Fd-3m Ca2Nb2O7 (110) with a F-43m GaP (110) overlayer
functional: ML-r²SCAN+rVV10 with HSE06 band edges
valence band offset of GaP with respect to Ca2Nb2O7: 1.7 eV

In2LaNi2Pd3Y in No. 164
functional: ML-r²SCAN
compression modulus: 98 GPa

Na2NiSSe in No. 36
functional: ML-r²SCAN
shear modulus: 19 GPa

PbZr0.75Hf0.25O3/BaZr0.5Sn0.5O3 interface, strained to LaInO3 (001)
functional: an ML model of a dielectric-dependent hybrid + spin-orbit coupling
remark: this method failed a lab check
conduction band offset of BaZr0.5Sn0.5O3 with respect to PbZr0.75Hf0.25O3: 2.0 eV

Al2IrLi in No. 225
functional: ML-r²SCAN
plasma energy: 7.4 eV

Br4KTh in No. 15
functional: ML-HSE06
predicted energy gap: 0.7 eV

NbC (100)–1L PtS2 interface
functional: ML-r²SCAN+rVV10 with HSE06 band edges
remark: this method failed a lab check
n-type barrier height: 0.7 eV

amorphous Si40Ag31In29 oxide
functional: ML-r²SCAN+rVV10
remark: a learned potential made the glass
formation energy relative to the pure elements: -2.1 eV atom⁻¹

I4/mmm Ca2ZnN2 (001)/Pm-3m BaPtO3 (100) junction
functional: ML-r²SCAN+rVV10
remark: this method failed a lab check
separation work: 2.6 J/m²

N4SiWZn in No. 174
functional: ML-r²SCAN
remark: without LO-TO splitting
highest optical phonon frequency at Γ: 1082 cm^-1

BiGa3O6 in No. 2
functional: ML-r²SCAN
compression modulus: 116 GPa

Ga3In2La in No. 191
functional: ML-r²SCAN
ρ(300 K): 30 μΩ-cm

SrRh3 in Pm-3m, (110) surface
functional: an ML model of the study of adsorption in HSE06+D4 (starting from r²SCAN's structures)
H adsorption energy (HSE06+D4): -1.1 eV

HfSiO4 in P2/c, interstitial Hf
functional: ML-DD-RSH-CAM
remark: further charges may be stable
(0/1+) defect level above the top of the valence band: 6.5 eV

Ca8Ge15O40Pt in No. 3
functional: ML-r²SCANh
formation energy per atom: -2.2 eV atom⁻¹

Co9CsIn11Rb in No. 164
functional: ML-r²SCAN+rVV10
predicted energy gap: 0.0 eV

K2O6SiU in No. 84
functional: ML-r²SCAN
static dielectric constant: 9

CSZr4 in No. 12
functional: ML-r²SCAN
average linear thermal expansion coefficient at room temperature: 7 10⁻⁶/K

ZnCdTe2 in Pmn21, Cd on Te's site, in the growth that favours it most
functional: ML-r²SCAN+rVV10 with HSE06 band edges
remark: further charges may be stable
formation energy for EF in the middle of the band gap: 2.3 eV

ZrO2 with a crystalline Ru3Ni metal gate
functional: ML-r²SCAN
remark: a learned potential made the glass; this method failed a lab check
effective work function: 4.5 eV

In3Rh in No. 221, (111) face
functional: ML-r²SCAN
E_surf: 0.6 J/m²

LaYPd5Ge2 in P4/mmm, (111) surface
functional: ML-PBEsol
E_surf: 1.3 J/m²

P42/mnm RuO2 (110)/Pm-3m CsPbCl3 (100) junction
functional: ML-r²SCAN+rVV10
remark: this method failed a lab check
separation work: 0.8 J/m²

InGaP2 (001)/RhSn interface
functional: ML-r²SCAN with HSE06 band edges
remark: this method failed a lab check
n-type barrier height: 0.9 eV